Machine-learning estimates, not calculations

With surrogate r2SCAN+rVV10, we obtain for Pm-3m ZrRu(100) on Pc Ag2ZnSiS4(010) (remark: this method failed a lab check: work of separation) an ideal work of separation of 2.27 J/m^2. Calculations on P-3m1 ThCu2P2(0001) on Fm-3m Li2S(111) with surrogate r2SCAN+rVV10 yield an ideal work of separation of 1.08 J/m^2. With surrogate r2SCAN+rVV10, we obtain for a film of Sr₃V₂O₈ (011̄2) (R3̄m) on BeAl₂O₄ (100) (Pnma) an ideal work of separation of 1.91 J/m^2. Calculations on a film of Ga (111) (Cmce) on Ti₂InN (0001) (P6₃/mmc) with surrogate r2SCAN+rVV10 yield an ideal work of separation of 3.79 J/m^2. With surrogate r2SCAN+rVV10, we obtain for a film of Ir (110) (Fm3̄m) on AlF₃ (101̄4) (R3̄c) (remark: this method failed a lab check: work of separation) an ideal work of separation of 0.75 J/m^2. With surrogate r2SCAN+rVV10, we obtain for a film of LaRh₂ (110) (Fd3̄m) on Pb₂O₃ (100) (P2₁/c) (remark: this method failed a lab check: work of separation) an ideal work of separation of 2.42 J/m^2. With surrogate r2SCAN+rVV10, we obtain for a film of CuGaSe₂ (110) (I4̄2d) on SiGe (110) (F4̄3m) an ideal work of separation of 1.86 J/m^2. Calculations on F-43m InAs(110) on P63/mmc BaAgP(10-12) with surrogate r2SCAN+rVV10 yield an ideal work of separation of 1.11 J/m^2.